crystal & space group & functional & result \\
\hline
Na$_2$TiO$_2$Te & C2/c & ML-DFT (r2SCAN) & hole effective mass 0.9 m_e \\
Ca3Y4ZnO10 & F-43m & ML-DFT (r2SCAN) & hole effective mass 3.2 m_e \\
H$_{35}$PtC$_{31}$N$_{11}$ & C2/c & ML-r2SCAN+rVV10 & hole effective mass 8 m_e \\
Cs2K3Sr2PaBi10S22 & C2221 & ML-r2SCAN+rVV10 & hole effective mass 1.1 m_e \\
Ga$_3$BSe$_6$ & P31m & ML-r2SCAN+rVV10 & hole effective mass 1.3 m_e \\
Ruddlesden–Popper Cs$_3$Cd$_2$Cl$_7$ & - & ML-r2SCAN+rVV10 & hole effective mass 2.1 m_e \\
RbLiAg$_2$Cl$_4$ & I222 & ML-r2SCAN+rVV10 & hole effective mass 0.8 m_e \\
AgPS$_2$ & Pm & ML-r2SCAN+rVV10 & hole effective mass 0.7 m_e \\
ZnCr4VSe8 & F-43m & ML-DFT (r2SCAN) & hole effective mass 2.7 m_e \\
CsLiHgS$_2$ & Cmme & ML-r2SCAN+rVV10 & hole effective mass 1.4 m_e \\
ZrTe$_2$O$_8$ & C2/m & ML-r2SCAN+U & hole effective mass 4 m_e \\
C$_8$H$_{16}$MnN$_6$O$_8$ & P2$_1$/c & ML-r2SCAN+rVV10 & hole effective mass 21 m_e \\
C$_7$H$_6$FN$_5$Zn & Cc & ML-r2SCAN+rVV10 & hole effective mass 11 m_e \\
Bi4TlAsO6 & C2 & ML-DFT (r2SCAN) & hole effective mass 1.8 m_e \\
YGa$_2$AlSe$_6$ & C2/c & ML-r2SCAN+rVV10 & hole effective mass 0.9 m_e \\
Mg2CdSe3 & Cc & ML-DFT (r2SCAN) & hole effective mass 1.2 m_e \\
Mg2HgMnS4 & I-42m & ML-DFT (r2SCAN) & hole effective mass 2.2 m_e \\
Ta$_2$VMoPb$_3$O$_{12}$ & Cm & ML-r2SCAN+U & hole effective mass 4 m_e \\
C$_{25}$H$_{32}$N$_2$O$_7$ & P1 & ML-r2SCAN+rVV10 & hole effective mass 14 m_e \\
Ra$_3$YPuMn$_2$O$_9$ & P1 & ML-DFT (r2SCAN) & hole effective mass 6 m_e \\
Ti$_4$PuO$_{10}$ & P6$_3$/m & ML-DFT (r2SCAN) & hole effective mass 6 m_e \\
SrGaIO6 & P312 & ML-DFT (r2SCAN) & hole effective mass 10 m_e \\
Nb3SBr3Cl4 & P3m1 & ML-r2SCAN+rVV10 & hole effective mass 10 m_e \\
H$_9$C$_{12}$N$_2$ & Pn$\bar{3}$m & ML-DFT (r2SCAN) & hole effective mass 4 m_e \\
Gd(SH)2Cl & P21/m & ML-r2SCAN+rVV10 & hole effective mass 1.0 m_e \\
Ge2H2N6 & P21/c & ML-r2SCAN+rVV10 & hole effective mass 3 m_e \\
Cd2SiGeAsP3 & I-4 & ML-HSE06 with spin-orbit coupling where it matters, averaged at 300 K, over all directions & average hole effective mass (HSE06) 0.4 m_e \\
Cs$_2$PtTeSe & Imm2 & ML-r2SCAN+rVV10 & hole effective mass 1.0 m_e \\
Cs2Na2Cd2Ga2AuF16 & P-1 & ML-DFT (r2SCAN) & hole effective mass 25 m_e \\
HgPtO$_2$ & C2/m & ML-DFT (r2SCAN) & hole effective mass 0.8 m_e \\
K3HgZn2F9 & P-3m1 & ML-DFT (r2SCAN) & hole effective mass 1.3 m_e \\
Ba$_4$Ge$_2$Te$_5$S$_3$ & P1 & ML-r2SCAN+rVV10 & hole effective mass 0.7 m_e \\